All values below are estimates from a machine-learned model of what the named method would give, not calculations or measurements. Some random noise has been added.

ML-estimated HSE06 puts the neutral-state binding energy for the B interstitial with a single Mo interstitial as its nearest neighbour in zinc-blende BAs at 1.3 eV.
The table lists the ML-estimated HSE06 defect-pair binding energy for the nearest-neighbour configuration of Zr occupying one Si site and substitutional P in silicon (remark: all defects neutral) as about 1.34 eV.
Estimated binding energy (separated minus paired, all defects neutral) for the Ti-on-Hf substitution and Bi at a site normally held by O side by side in HfSiO4 (ML-estimated HSE06): about 1.14 eV.
In this work, the complex binding energy (sum of the two neutral formation energies minus that of the neutral pair) for the F_i defect immediately neighbouring one N atom in an interstitial position in zinc-blende InP at the ML-estimated HSE06 level is 1.32 eV.
The ML-estimated r2SCAN number for the dopant segregation energy (positive if the dopant prefers the semiconductor interior to every interface site) of an interstitial Li atom at the buried interface of TaSi2-covered Ge(111) (remark: an idealized interface) is -0.6 eV.
According to ML-estimated HSE06, the association energy (energy released on pairing, with all species neutral) for Ti on the Si sublattice adjacent to one Se atom in place of a host Si atom in Si (Fd-3m) equals 1.7 eV.
Q: What is the ML-estimated r2SCAN segregation energy (final minus initial energy as the dopant leaves the semiconductor interior for the best interface site) for an interface between Ru2Si and Ge(110) containing a substitutional Al atom (remark: an idealized interface)? A: -0.9 eV.
The ML-estimated r2SCAN result for the interfacial segregation energy of the Be_Si substitutional defect at the plane of contact between amorphous Sc0.6La0.4O1.5 and Si(001) (remark: an idealized interface; a learned potential made the glass) is about -0.55 eV.
For the nearest-neighbour configuration of an interstitial Ag atom and vanadium substituting for Si in Si (Fd-3m), the neutral binding energy (referenced to the two isolated neutral defects, positive if pairing is favoured) expected from ML-estimated HSE06 is 1.0 eV.
In the ML-estimated HSE06 description of substitutional Cr on the Cd site as a nearest neighbour of the V_Cd defect in zinc-blende CdTe, the neutral-pair binding energy (positive when the pair is more stable than its separate neutral parts) is about 1.22 eV.
Checked the ML-estimated HSE06 pair binding strength (energy by which the neutral pair lies below its separate neutral constituents) for the centre in Al2O3 (R-3c) resulting from the capture of the Ag interstitial by the V_O defect and got 4.9 eV.
